Learned estimates of DFT results for real and hypothetical materials (not simulated directly):

Calculations on a H-on-O substitution in BaMo₃O₁₀ [P2₁/c] (at the allowed chemical potentials that minimize its formation energy) with ML-r2SCAN with HSE06 band edges (remark: further charges may be stable) yield a formation energy in the +1 charge state with the Fermi level at the valence band maximum of -1.68 eV. Calculations on AgMn(SeO₃)₂ [Pna2₁] with ML-r2SCAN+U yield a single-crystal elastic constant C12 of 37 GPa.